{"compound": "ScICl4", "space_group": "C2/c", "method": "ML-r2SCAN+rVV10", "average electron effective mass [m0]": 2.8}
{"compound": "LiHf₂N₃", "space_group": "C2/c, No. 15", "system": "(010)-oriented surface", "method": "ML-DFT-r2SCAN", "ionization potential (IP) [eV]": 4.28}
{"compound": "Si₃₉N₄₁", "space_group": "P1, No. 1", "method": "ML-DFT-HSE06", "predicted bandgap [eV]": 1.07}
{"compound": "Gd₄Sc₃InO₁₂", "space_group": "P2₁/c, No. 14", "method": "ML-DFT-r2SCAN", "ion-clamped dielectric constant": 4.46}
{"compound": "Hg3CdS4", "space_group": "I-42m", "system": "S on Hg's site", "method": "ML-DFT-HSE06", "remark": "further charges may be stable", "trap level E_t − E_v (1+/0) [eV]": 0.55}
{"compound": "RbCrSi₂O₆", "space_group": "C2/c, No. 15", "method": "ML-r2SCAN+U", "m_h* [m0]": 8.4}
{"compound": "interface of LaAl₀.₇₅Sc₀.₂₅O₃ with silver antimonate, (001) orientation, at the in-plane lattice constant of NdGaO₃", "method": "an ML model of a dielectric-dependent hybrid + spin-orbit coupling", "remark": "this method failed a lab check", "valence band offset of LaAl₀.₇₅Sc₀.₂₅O₃ with respect to AgSbO₃ [eV]": -0.70}
{"compound": "Hf₂BC", "space_group": "Cmcm, No. 63", "system": "(113)-oriented surface", "method": "an ML model of the study of adsorption in HSE06+D4 (starting from r2SCAN's structures)", "HSE06-D4 adsorption energy of H₂O [eV]": -1.16}
{"compound": "K₃LaSi₂O₇", "space_group": "P6₃/mmc, No. 194", "method": "ML-DFT-r2SCAN", "predicted bandgap [eV]": 4.08}
{"compound": "YMo₂SbO₉", "space_group": "C2/c, No. 15", "system": "O-site N", "method": "ML-r2SCAN with HSE06 band edges", "remark": "further charges may be stable", "trap level E_t − E_v (0/1−) [eV]": 1.48}
{"compound": "Zr4Fe7Si", "space_group": "P-3m1", "method": "ML-DFT-r2SCAN", "formation energy per atom [eV atom⁻¹]": -0.30}
{"compound": "amorphous S₀.₆₁Te₀.₂Sb₀.₁₉", "method": "ML-r2SCAN+D3", "remark": "a learned potential made the glass", "formation energy per atom (ΔE_f) [eV atom⁻¹]": -0.05}
{"compound": "AsP₂O₇", "space_group": "P1̄, No. 2", "method": "ML-DFT-r2SCAN", "remark": "without LO-TO splitting", "highest phonon wavenumber at q = 0 (without LO–TO splitting) [cm^-1]": 1300}
{"compound": "amorphous Ta59Sb41 oxynitride with 40% N", "method": "ML-DFT-r2SCAN", "remark": "a learned potential made the glass", "predicted band gap including tail states [eV]": 2.25}
{"compound": "interface of K₀.₅Na₀.₅TaO₃ with La₀.₅Bi₀.₅Al₀.₂₅Sc₀.₇₅O₃, (001) orientation, at the in-plane lattice constant of BiInO₃", "method": "an ML model of a dielectric-dependent hybrid + spin-orbit coupling", "remark": "this method failed a lab check", "valence band offset of K₀.₅Na₀.₅TaO₃ with respect to La₀.₅Bi₀.₅Al₀.₂₅Sc₀.₇₅O₃ [eV]": -0.54}
{"compound": "amorphous Te₀.₇₄Ge₀.₁₈Sn₀.₀₈", "method": "ML-r2SCAN+rVV10", "remark": "a learned potential made the glass", "formation energy per atom (E_form) [eV atom⁻¹]": 0.05}